Surrogate-model predictions

Calculations on the W-on-Hf substitution in the first coordination shell of an interstitial Co atom in monoclinic HfO2 (space group P21/c) with ML-HSE06 (remark: shallow levels aren't counted) yield a ε(-1/-2) referenced to the valence band edge of 5.15 eV.